Predictions of a model fitted to DFT for real and hypothetical materials

| Formula | Space group | Functional | Result |
|---|---|---|---|
| PtSSe | P3m1 | ML-r2SCAN+rVV10 | estimated energy gap 0.3 eV |
| monolayer MoSSe (Se side down) on Sb(0001) | - | ML-r2SCAN+rVV10 | unrelaxed separation energy per unit area 0.2 J m-2 |